Formula & Space group & Method & Rate of change of the band gap with pressure [meV/GPa] \\
\hline
VAlCa2O6 & P2_1/c & ML-r2SCAN & 11 \\
silver nitrate & Pnma & ML-r2SCAN & -34 \\
FrAlN4H8 & P4/n & ML-r2SCAN+rVV10 & 184 \\
GeSiAs2 & P3m1 & ML-r2SCAN+rVV10 & -232 \\
CdH4C9N4 & I-42d & ML-r2SCAN & -135 \\
CaAgTiAs3O12 & R3c & ML-r2SCAN & 22 \\
Sn3GeMo4O16 & Pm & ML-r2SCAN & -148 \\
CaCo(AsO4)(OH) & P212121 & ML-r2SCAN+U & -4 \\
ScCuSrS3 & Cmcm & ML-r2SCAN & -9 \\
V2Zr4MgCa4O17 & P4/nmm & ML-r2SCAN & -7 \\
Ca2PInS5 & Cmc2_1 & ML-r2SCAN+rVV10 & -26 \\
Cu2CoAlS2O2 & I2_12_12_1 & ML-r2SCAN & -2 \\
Co3Cr2P6O24Te & P1 & ML-r2SCAN+U & 2 \\
AgV2As2SO12 & P2_1/c & ML-r2SCAN+U & -15 \\
Bi4MnSeS3O3 & Pmmn & ML-r2SCAN+rVV10 & -24 \\
Mg2CrO5 & C2/m & ML-r2SCAN & -42 \\
BaNi3C4O12 & R32 & ML-r2SCAN+U & 28 \\
Tl2Al2TiTe2Se3 & C2/m & ML-r2SCAN & -27 \\
W2FeAgO8 & C2/c & ML-r2SCAN & -23 \\
CaSbS & P213 & ML-r2SCAN & -18 \\
(OH4)2NaCsF6 & Fm-3m & ML-r2SCAN & 151 \\
Se13H17NTe & P2_1 & ML-r2SCAN+rVV10 & -85 \\
BaRb8SeCl8F6 & Pm & ML-r2SCAN+rVV10 & -19 \\
TaAgSi2O7 & R3 & ML-r2SCAN & -27 \\